Estimates, from a fitted model

For each compound: ML-estimated average volume per atom [Å³ per atom]; ML-estimated room-temperature thermal conductivity [W/(m K)]; ML-estimated formation enthalpy [eV/atom]; ML-estimated shear modulus [GPa]
La4Si2Te3O7: 18.50 3.0 -3.05 41
Li3Ca4Tl3Te2O16: 12.56 1.9 -1.99 47
Ag2Sn3HgSe8: 26.0 0.56 -0.36 15
Ni8Sb8OI: 18.43 18 -0.32 41
Ca3MnO (Pm-3m): 22.9 2.4 -1.26 30
Rb0.4Cs0.6SnCl3 (Pm-3m): 33.5 0.8 -1.59 10
Sc5Ge4: 19.59 2.5 -0.94 53
Zr2B3: 11.44 70 -1.00 190